amorphous C97Si3 at 2.289 g/cm³ by ML-r2SCAN+rVV10 (remark: a learned potential made the glass) → energy of formation from the elements 0.57 eV/atom
melt-quenched amorphous Ge–Te–S (24 at.% Ge, 70 at.% Te and 6 at.% S) by ML-r2SCAN+rVV10 (remark: a learned potential made the glass) → energy of formation from the elements 0.04 eV/atom
amorphous Ta71Mg21Nb8 oxynitride with 6% N by ML-r2SCAN+rVV10 (remark: a learned potential made the glass) → energy of formation from the elements -2.93 eV/atom
melt-quenched amorphous La$_{0.65}$Si$_{0.29}$W$_{0.06}$O$_x$ by ML-r2SCAN+rVV10 (remark: a learned potential made the glass) → energy of formation from the elements -3.47 eV/atom
melt-quenched amorphous Ga–Ge–Sb (23 at.% Ga, 62 at.% Ge and 15 at.% Sb) by ML-r2SCAN+rVV10 (remark: a learned potential made the glass) → energy of formation from the elements 0.14 eV/atom
amorphous Si71Sr19Y10 oxide by ML-r2SCAN+rVV10 (remark: a learned potential made the glass) → energy of formation from the elements -3.15 eV/atom
melt-quenched amorphous PbCaO$_x$ (Pb:Ca = 71:29) by ML-r2SCAN+rVV10 (remark: a learned potential made the glass) → energy of formation from the elements -1.70 eV/atom
amorphous Hf64Ta36 by ML-DFT (r2SCAN) (remark: a learned potential made the glass) → energy of formation from the elements 0.17 eV/atom
melt-quenched amorphous Mo–B–N (22 at.% Mo, 67 at.% B and 11 at.% N, ρ = 1.921 g/cm³) by ML-r2SCAN+rVV10 (remark: a learned potential made the glass) → energy of formation from the elements -0.02 eV/atom
melt-quenched amorphous La$_{0.27}$Ta$_{0.27}$Hf$_{0.26}$Zr$_{0.2}$O$_x$ by ML-r2SCAN+rVV10 (remark: a learned potential made the glass) → energy of formation from the elements -3.56 eV/atom
amorphous As21Sb16Ge14Se49 by ML-r2SCAN+rVV10 (remark: a learned potential made the glass) → energy of formation from the elements -0.10 eV/atom
melt-quenched amorphous TiPO$_x$ (Ti:P = 78:22) by ML-r2SCAN+rVV10 (remark: a learned potential made the glass) → energy of formation from the elements -3.08 eV/atom
melt-quenched amorphous Mg–S–O–H (63 at.% Mg, 14 at.% S, 11 at.% O and 12 at.% H, ρ = 2.606 g/cm³) by ML-r2SCAN+rVV10 (remark: a learned potential made the glass) → energy of formation from the elements -0.86 eV/atom
melt-quenched amorphous Ge–As–Se (10 at.% Ge, 11 at.% As and 79 at.% Se) by ML-r2SCAN+rVV10 (remark: a learned potential made the glass) → energy of formation from the elements -0.03 eV/atom
melt-quenched amorphous SiBiO$_x$ (Si:Bi = 78:22) by ML-r2SCAN+rVV10 (remark: a learned potential made the glass) → energy of formation from the elements -2.67 eV/atom
amorphous As34W10Se56 by ML-r2SCAN+rVV10 (remark: a learned potential made the glass) → energy of formation from the elements -0.15 eV/atom
amorphous Pb52In48 oxide by ML-r2SCAN+rVV10 (remark: a learned potential made the glass) → energy of formation from the elements -1.52 eV/atom
amorphous Sc71In13Te16 by ML-r2SCAN+rVV10 (remark: a learned potential made the glass) → energy of formation from the elements -0.49 eV/atom
amorphous B53Ge47 oxynitride with 22% N by ML-r2SCAN+rVV10 (remark: a learned potential made the glass) → energy of formation from the elements -1.74 eV/atom
amorphous Zr53Co37La10 oxide by ML-r2SCAN+rVV10 (remark: a learned potential made the glass) → energy of formation from the elements -3.12 eV/atom
amorphous Sn56Hf24Si17Sb3 oxide by ML-r2SCAN+rVV10 (remark: a learned potential made the glass) → energy of formation from the elements -2.38 eV/atom
a-Co–Fe–Nb (44 at.% Co, 40 at.% Fe and 16 at.% Nb) by ML-DFT (r2SCAN) (remark: a learned potential made the glass) → energy of formation from the elements 0.09 eV/atom
melt-quenched amorphous W$_{0.43}$Ta$_{0.37}$Hf$_{0.12}$Si$_{0.08}$O$_x$ by ML-r2SCAN+rVV10 (remark: a learned potential made the glass) → energy of formation from the elements -2.70 eV/atom
melt-quenched amorphous Si$_{0.52}$Al$_{0.34}$B$_{0.14}$O$_x$ by ML-r2SCAN+rVV10 (remark: a learned potential made the glass) → energy of formation from the elements -2.95 eV/atom
melt-quenched amorphous silver-zinc-selenium (40 at.% Ag, 20 at.% Zn and 40 at.% Se) by ML-r2SCAN+rVV10 (remark: a learned potential made the glass) → energy of formation from the elements -0.25 eV/atom
melt-quenched amorphous silicon zinc boron oxynitride (Si$_{0.43}$Zn$_{0.38}$B$_{0.19}$O$_{0.625}$N$_{0.6}$) by ML-r2SCAN+rVV10 (remark: a learned potential made the glass) → energy of formation from the elements -1.60 eV/atom
amorphous Sb35Se42Te18Sn5 by ML-r2SCAN+rVV10 (remark: a learned potential made the glass) → energy of formation from the elements -0.15 eV/atom
melt-quenched amorphous AlSiCaO$_x$ (Al:Si:Ca = 76:21:3) by ML-r2SCAN+rVV10 (remark: a learned potential made the glass) → energy of formation from the elements -3.16 eV/atom
amorphous W71Si16P13 by ML-DFT (r2SCAN) (remark: a learned potential made the glass) → energy of formation from the elements 0.14 eV/atom
amorphous Ge17In6Se77 by ML-r2SCAN+rVV10 (remark: a learned potential made the glass) → energy of formation from the elements -0.15 eV/atom
melt-quenched amorphous Sn$_{0.5}$Al$_{0.42}$In$_{0.08}$O$_x$ by ML-r2SCAN+rVV10 (remark: a learned potential made the glass) → energy of formation from the elements -2.30 eV/atom
melt-quenched amorphous Zr–Nb–O (51 at.% Zr, 42 at.% Nb and 7 at.% O, ρ = 2.699 g/cm³) by ML-r2SCAN+rVV10 (remark: a learned potential made the glass) → energy of formation from the elements -0.05 eV/atom